Output of a DFT surrogate (not calculations)

- CuScO2(11-20) (P63/mmc)/MgF2(110) (P42/mnm) interface: ML-r²SCAN+rVV10 with HSE06 band edges valence band offset E_v(CuScO2) − E_v(MgF2) 5.3 eV
- Ge2Sb2Te5(0001) (P-3m1)/Ba2SnO4(001) (I4/mmm) interface: ML-r²SCAN+rVV10 with HSE06 band edges valence band offset E_v(Ge2Sb2Te5) − E_v(Ba2SnO4) 1.0 eV
- NbPd5Al4 [P4/mmm]: ML-DFT-r2SCAN (remark: without LO-TO splitting) highest optical phonon frequency at Γ 339 cm-1
- Nd2MgSe4 [Fd-3m], (211)-oriented surface: ML-DFT-r2SCAN (remark: 4f levels left out) ionization energy 5.2 eV